Estimates for ideal, clean interfaces

At the estimated r2SCAN+rVV10 level, Pm-3m YbIn(110) on P-3m1 Ta2C(0001) shows an ideal work of separation of 3.02 J/m2.
At the estimated r2SCAN+rVV10 level, Tl(0001) on TeO2(101) (paratellurite structure) (remark: this method failed a lab check: a work of adhesion's change between two substrates) shows an ideal work of separation of 0.43 J/m2.